Machine-learning estimates for known or invented materials (not calculations).

With ML-r²SCAN+U, we obtain for NiCoF<sub>4</sub> (nickel cobalt fluoride) in Cmmm a phonon contribution to the Helmholtz free energy (T = 50 K) of 52 meV per atom.
With ML-r²SCAN+U, we obtain for sodium manganese(III) oxide in Pmmn a phonon contribution to the Helmholtz free energy (T = 50 K) of 62 meV per atom.
With ML-DFT-r2SCAN, we obtain for Ca1 Li2 O8 Se2 in P-1 a phonon contribution to the Helmholtz free energy (T = 50 K) of 75 meV per atom.
With ML-DFT-r2SCAN, we obtain for AgFeO2 in P21212 a phonon contribution to the Helmholtz free energy (T = 50 K) of 54 meV per atom.